- amorphous Ti37Zr26Ni24Al13 oxide: ML-r²SCAN+rVV10 (remark: a learned potential made the glass) energy of formation ΔEf -3.13 eV per atom
- Cs7CPBr6 (R3): ML-r2SCAN formation energy -1.60 eV per atom
- Se13H13CuBr3O3 (P21): ML-r²SCAN+rVV10 electron effective mass m* 16.8 m0
- Ti3Al2Co8Ge7C (P-6m2), neutral Ti vacancy, Ti-rich: ML-r2SCAN formation energy 2.41 eV
- PtTe2 on top of ZnS(001): ML-r²SCAN with HSE06 band edges (remark: this method failed a lab check) ΦBn 1.84 eV
- Zn2SnO4 (Cmmm), (331) surface: ML-r2SCAN specific surface energy 0.94 J m⁻²
- Nb-terminated 211 MAX-type Nb2AlC(0001) covered by Mo(110): ML-r²SCAN+rVV10 (remark: this method failed a lab check) ideal work of separation (W_sep) 5.43 J m⁻²
- C3H3Cu3I3N3 (Pnma), interstitial Cl: an ML model of the study of a defect (r²SCAN, against HSE06's band edges) (remark: further charges may be stable) formation energy of the defect with the Fermi level at mid-gap, under growth conditions that favour it 1.50 eV
- SnSr2C3 (Pbcn): ML-r2SCAN predicted bandgap 0.10 eV
- a-Sc2O3-Al2O3-Ta2O5 (43 mol% Al2O3 and 5 mol% Ta2O5, balance Sc2O3): ML-r2SCAN (remark: a learned potential made the glass) predicted Eg including tail states 4.06 eV
- Pd2As on top of AlGaAs2(110): ML-r²SCAN with HSE06 band edges (remark: this method failed a lab check) ΦBn 1.02 eV
- Cr2GeVS6 (10-17) surface (R3), from the bulk band edges: ML-r²SCAN+rVV10 ionization potential 5.56 eV
- K2Dy2TeS6 (C2/m): ML-r²SCAN+rVV10 (remark: 4f levels left out) predicted bandgap 2.50 eV
- aluminum monotelluride (P63/mmc): ML-r2SCAN high-frequency dielectric constant ε∞ (r2SCAN) 7.03
- TlKO2 (R-3m), In_Tl defect: ML-r²SCAN with HSE06 band edges (remark: further charges may be stable) E(0/+) - E_VBM 0.47 eV
- a-TeO2-HfO2-ZnO (24 mol% HfO2 and 19 mol% ZnO, balance TeO2): ML-r²SCAN+rVV10 (remark: a learned potential made the glass) Young's modulus 61 GPa
- Ni3S (Pm-3m): ML-r2SCAN average linear thermal expansion coefficient at 300 K 15.1 ppm/K
- 1L-BiOCl/ZrTe2 interface: ML-r²SCAN+rVV10 ideal work of separation (unrelaxed) 0.21 J m⁻²
- Sc2GeS3 (P-3m1): ML-r2SCAN plasma energy ħω_p 2.44 eV
- K3Rb2Na5Ni10O20 (C2/c): ML-r²SCAN+U bulk elastic modulus 66 GPa
- platinum disulfide (R-3m), Br_S defect, growth conditions most conducive to defect formation: ML-r²SCAN+rVV10 with HSE06 band edges (remark: further charges may be stable) defect formation energy E^f for a mid-gap Fermi level 1.52 eV
- HfCu6Al6 (C2/m): ML-r2SCAN predicted bandgap 0.00 eV
- lithium niobate-type LiTaO3(11−20) covered by V(110): ML-r²SCAN+rVV10 with HSE06 band edges ΦBn 0.94 eV
- HgZn13Ga2Al2S16I8 (P-4): ML-HSE06 predicted bandgap 2.84 eV